# Properties predicted by machine learning (not calculations)

[ML-DFT-r2SCAN] GaSnO(AlO3) (Pnma): bulk over shear modulus = 1.65
[ML-DFT-r2SCAN] Rb3B20 (Cmmm): bulk over shear modulus = 1.179
[ML-r²SCAN+rVV10] Hf2TeO6 (P2_1/c): bulk over shear modulus = 1.75
[ML-r²SCAN+rVV10] TlLuS2 (R-3m): bulk over shear modulus = 1.73
[ML-r²SCAN+U] HfPVO6 (P4_2nm): bulk over shear modulus = 2.37
[ML-DFT-r2SCAN] Ca2Sr3GaPd5 (I-4m2): bulk over shear modulus = 2.88
[ML-DFT-r2SCAN] ZrTiNb3 (Cmcm): bulk over shear modulus = 5.09
[ML-DFT-r2SCAN] Ni6SnGe (P-6m2): bulk over shear modulus = 2.68
[ML-DFT-r2SCAN] Ba2Pt3AgZn4 (P-4m2): bulk over shear modulus = 3.78
[ML-DFT-r2SCAN] Pt3In8Ga (Pm-3m): bulk over shear modulus = 2.83
[ML-r²SCAN+rVV10] Y5Sc4Bi2AsP6 (P4mm): bulk over shear modulus = 1.59
[ML-DFT-r2SCAN] Cu6GaGe (Pm-3m): bulk over shear modulus = 2.85
[ML-DFT-r2SCAN] MgPtSn2O4 (P2/m): bulk over shear modulus = 2.26
[ML-DFT-r2SCAN] HfAgGa3 (I-4m2): bulk over shear modulus = 2.45
[ML-DFT-r2SCAN] Sn2Ir3Se10 (P4/nmm): bulk over shear modulus = 2.13
[ML-DFT-r2SCAN] Ba2Au6As (C2/m): bulk over shear modulus = 3.80
[ML-DFT-r2SCAN] RuCuSnGa (Pmmm): bulk over shear modulus = 2.72
[ML-DFT-r2SCAN] Ba3Sc7TiIrPd28 (Pmmm): bulk over shear modulus = 2.71
[ML-DFT-r2SCAN] Sc2TiV3InCu2Se12 (P-1): bulk over shear modulus = 2.04
[ML-DFT-r2SCAN] DyCuCd (P-62m): bulk over shear modulus = 2.66
[ML-r²SCAN+U] Cr(SO4)Br (C2/c): bulk over shear modulus = 1.60
[ML-DFT-r2SCAN] La3MgN (Pm-3m): bulk over shear modulus = 1.67
[ML-DFT-r2SCAN] Sr3Ga2 (C2/c): bulk over shear modulus = 2.04
[ML-DFT-r2SCAN] YCu5As2 (Immm): bulk over shear modulus = 2.87